# Learned estimates of DFT results for materials that may not exist (not calculations)

ML-r2SCAN+rVV10 with HSE06 band edges gives cubic RbF (100) covered by hexagonal Ti2AlN (0001) (remark: this method failed a lab check) an electron barrier of 0.9 eV.

ML-HSE06 predicts that Bi15GaZr8O40 (P1) has an electronic permittivity of 5.3.